Values estimated by a neural network for materials that may not exist (not first-principles results).

Calculations on ZnDyAgTe3 (Cmcm) (temperature: 300) with ML-r2SCAN+rVV10 yield a mean κ_lat at room temperature with no phonon–isotope scattering (r2SCAN phonon BTE) of 1.0 W m-1 K-1.
With ML-r2SCAN, we obtain for Li2Mg3Cl8 (Pm) a mean κ_lat at room temperature with no phonon–isotope scattering (r2SCAN phonon BTE) of 2.2 W m-1 K-1.
Calculations on MnNbCuPO8 (P21/m) (at 300 K) with ML-r2SCAN+U yield a lattice contribution to thermal conductivity in the isotopically pure limit of 2.8 W m-1 K-1.
With ML-r2SCAN+U, we obtain for kotoite-type Mn3(BO3)2 (at 300 kelvin) a lattice contribution to thermal conductivity in the isotopically pure limit of 4 W m-1 K-1.
Calculations on Mg6Ga2Si3GeO17 (P1) (temperature: 300) with ML-r2SCAN yield a mean κ_lat at room temperature with no phonon–isotope scattering (r2SCAN phonon BTE) of 9 W m-1 K-1.
With ML-r2SCAN, we obtain for Mg10ZnCdSb8 (P-1) a mean κ_lat at room temperature with no phonon–isotope scattering (r2SCAN phonon BTE) of 0.8 W m-1 K-1.
With ML-r2SCAN+rVV10, we obtain for ordered In0.5Ga0.5Se (Cm) a mean κ_lat at room temperature with no phonon–isotope scattering (r2SCAN phonon BTE) of 5 W m-1 K-1.
Calculations on CsTe3Se (P-1) (at 300 kelvin) with ML-r2SCAN+rVV10 yield a lattice contribution to thermal conductivity in the isotopically pure limit of 0.4 W m-1 K-1.
Calculations on KThOF3 (Pbam) (at 300 K) with ML-r2SCAN+U yield a lattice contribution to thermal conductivity in the isotopically pure limit of 2.3 W m-1 K-1.
Calculations on SrCaV4Bi4O18 (P-1) with ML-r2SCAN yield a mean κ_lat at room temperature with no phonon–isotope scattering (r2SCAN phonon BTE) of 1.1 W m-1 K-1.
Calculations on CoGeAsO6 (C2/c) (at 300 kelvin) with ML-r2SCAN+U yield a lattice contribution to thermal conductivity in the isotopically pure limit of 14 W m-1 K-1.
Calculations on BiFeSbSe6 (P-3) (at 300 kelvin) with ML-r2SCAN+U yield a lattice contribution to thermal conductivity in the isotopically pure limit of 2.8 W m-1 K-1.
With ML-r2SCAN+U, we obtain for AlVSiBO6 (C2) (at 300 K) a lattice contribution to thermal conductivity in the isotopically pure limit of 22 W m-1 K-1.
Calculations on AlF3 (Pnma) (at 300 K) with ML-r2SCAN yield a lattice contribution to thermal conductivity in the isotopically pure limit of 14 W m-1 K-1.
Calculations on Sr2Y2CdSeS5 (P-1) with ML-r2SCAN+rVV10 yield a mean κ_lat at room temperature with no phonon–isotope scattering (r2SCAN phonon BTE) of 2.3 W m-1 K-1.
With ML-r2SCAN+rVV10, we obtain for BaSr2MnS4 (Cmcm) (at 300 kelvin) a lattice contribution to thermal conductivity in the isotopically pure limit of 2.6 W m-1 K-1.
With ML-r2SCAN+rVV10, we obtain for Zn4SeO3 (Pmm2) (temperature: 300) a mean κ_lat at room temperature with no phonon–isotope scattering (r2SCAN phonon BTE) of 17 W m-1 K-1.
Calculations on GaPaO4 (Pnc2) with ML-r2SCAN yield a mean κ_lat at room temperature with no phonon–isotope scattering (r2SCAN phonon BTE) of 4 W m-1 K-1.
With ML-r2SCAN+U+rVV10, we obtain for K4MnBr6 (R-3c) (at 300 kelvin) a lattice contribution to thermal conductivity in the isotopically pure limit of 0.5 W m-1 K-1.
With ML-r2SCAN+U, we obtain for CrHfSnO6 (C2221) (at 300 kelvin) a lattice contribution to thermal conductivity in the isotopically pure limit of 9 W m-1 K-1.
Calculations on Na2ThTe3 (C2/m) with ML-r2SCAN yield a mean κ_lat at room temperature with no phonon–isotope scattering (r2SCAN phonon BTE) of 1.0 W m-1 K-1.
With ML-r2SCAN, we obtain for BaLaCoO4 (P212121) (at 300 kelvin) a lattice contribution to thermal conductivity in the isotopically pure limit of 1.9 W m-1 K-1.
Calculations on Zn21Cd3SnSeO24 (P21) (at 300 kelvin) with ML-r2SCAN yield a lattice contribution to thermal conductivity in the isotopically pure limit of 6 W m-1 K-1.
Calculations on Al2GeSe4S (Fdd2) (at 300 kelvin) with ML-r2SCAN+rVV10 yield a lattice contribution to thermal conductivity in the isotopically pure limit of 2.9 W m-1 K-1.
Calculations on La2MgHfO6 (P-1) (at 300 kelvin) with ML-r2SCAN yield a lattice contribution to thermal conductivity in the isotopically pure limit of 3 W m-1 K-1.
With ML-r2SCAN, we obtain for Sr2GaTaO6 (C2/m) (at 300 kelvin) a lattice contribution to thermal conductivity in the isotopically pure limit of 4 W m-1 K-1.
With ML-r2SCAN, we obtain for TmScS3 (Pnma) (at 300 kelvin) a lattice contribution to thermal conductivity in the isotopically pure limit of 1.9 W m-1 K-1.
With ML-r2SCAN+rVV10, we obtain for PtPS (Pbcn) (at 300 K) a lattice contribution to thermal conductivity in the isotopically pure limit of 34 W m-1 K-1.
Calculations on LiAs3O8 (C2/c) with ML-r2SCAN yield a mean κ_lat at room temperature with no phonon–isotope scattering (r2SCAN phonon BTE) of 11 W m-1 K-1.
With ML-r2SCAN+rVV10, we obtain for Cd2GeTe5 (Cm) (at 300 kelvin) a lattice contribution to thermal conductivity in the isotopically pure limit of 0.6 W m-1 K-1.
With ML-r2SCAN, we obtain for Cs3AcCr2Ag2O9 (P-3m1) (at 300 K) a lattice contribution to thermal conductivity in the isotopically pure limit of 0.8 W m-1 K-1.
With ML-r2SCAN, we obtain for Mg2HgBeSe4 (I-42m) a mean κ_lat at room temperature with no phonon–isotope scattering (r2SCAN phonon BTE) of 3 W m-1 K-1.